Machine-learning estimates, not calculations

compound  method  remark  interfacial work of separation [J m⁻²]
hexagonal Hf5Ge3(10-10)/rhombohedral KErTe2(10-14)  ML-predicted r²SCAN+rVV10  this method failed a lab check: work of separation  1.56
P63/mmc AlTi4N3(0001) on P6/mmm AlB2(0001)  ML-predicted r²SCAN+rVV10  -  7.01
Mo(110)/PbWO4(101) (scheelite type) interface  ML-predicted r²SCAN+rVV10  this method failed a lab check: a work of adhesion's change between two substrates  0.85
cubic V3Ge(110)/D03 LaMg3(111)  ML-predicted r²SCAN+rVV10  -  2.84
trigonal Ni2In3(10-10)/monoclinic Sr2Ru3O10(100)  ML-predicted r²SCAN+rVV10  -  1.91
monoclinic NbTe2(10-1)/L12 VRh3(100)  ML-predicted r²SCAN+rVV10  -  2.18
hexagonal TiB2(10-12)/tetragonal Cu2ZnSiTe4(110)  ML-predicted r²SCAN+rVV10  this method failed a lab check: work of separation  2.21
rhombohedral Bi4Se3(0001)/MAX-phase Ti2AlN(0001)  ML-predicted r²SCAN+rVV10  -  3.3
Heusler Co2MnGe(110)/monoclinic Pt3Si(10-1)  ML-predicted r²SCAN+rVV10  -  3.44
cubic Nb3Sn(110)/cubic La2Hf2O7(110)  ML-predicted r²SCAN+rVV10  this method failed a lab check: work of separation  1.52
Fd-3m PrPt2(100) on Pnma GeSe(001)  ML-predicted r²SCAN+rVV10  this method failed a lab check: work of separation  1.95
bcc W(100)/tetragonal W2B(001)  ML-predicted r²SCAN+rVV10  -  6.18
rhombohedral Bi(01-15)/rhombohedral CaSnF6(11-20)  ML-predicted r²SCAN+rVV10  this method failed a lab check: work of separation  0.31
hexagonal V2AlC(0001)/tetragonal TeO2(101)  ML-predicted r²SCAN+rVV10  this method failed a lab check: work of separation  4.81
Pm-3m Ni3Ge(111) on Pm-3m PdCu3(111)  ML-predicted r²SCAN+rVV10  -  3.93
α-BiTaO4(010)/α-Cr2O3(01-12)  ML-predicted r²SCAN+rVV10  -  1.23
cubic MgAg(100)/trigonal HfTe2(0001)  ML-predicted r²SCAN+rVV10  -  0.84
Sb(0001) on ZrSi(111) (FeB structure)  ML-predicted r²SCAN+rVV10  this method has passed no lab check, and failed one on pairs that react  1.09
2H-AgAlO2(10-10)/cubic AlAs(110)  ML-predicted r²SCAN+rVV10  -  0.99
Pbca HfO2(010) on Pnma YScO3(110)  ML-predicted r²SCAN+rVV10  -  3
hexagonal CuS(0001)/rhombohedral Al4C3(0001)  ML-predicted r²SCAN+rVV10  this method failed a lab check: work of separation  1.08
fcc Pt(111)/orthorhombic BaAg2(011)  ML-predicted r²SCAN+rVV10  -  2.68
orthorhombic VB(010)/D0a TaNi3(100)  ML-predicted r²SCAN+rVV10  -  5.31
Im-3m Mo(110) on Cmcm Ta3N5(110)  ML-predicted r²SCAN+rVV10  this method failed a lab check: work of separation  2.92
Al(111) on Ta2C(0001) (anti-CdI2 structure)  ML-predicted r²SCAN+rVV10  this method has passed no lab check, and failed one on pairs that react  4.05
rhombohedral HgIn(10-14)/cubic YSe(100)  ML-predicted r²SCAN+rVV10  -  1.16
Fm-3m TaC(100) on F-43m BP(100)  ML-predicted r²SCAN+rVV10  this method failed a lab check: work of separation  3.07
Pbcn W2C(111) on F-43m NdPdBi(110)  ML-predicted r²SCAN+rVV10  this method failed a lab check: work of separation  2.72
P-31m CdAs2O6(10-10) on R-3c Ga2O3(10-11)  ML-predicted r²SCAN+rVV10  -  1.22
P42/mnm ZnSb2O6(100) on I4/mmm Rb2HgO2(001)  ML-predicted r²SCAN+rVV10  -  0.44
hexagonal Hf5Ge3(10-10)/orthorhombic ZrSi(010)  ML-predicted r²SCAN+rVV10  -  3.57
CoAl(110)/CaTiO3(001) (orthorhombic perovskite type) interface  ML-predicted r²SCAN+rVV10  this method failed a lab check: a work of adhesion's change between two substrates  1.09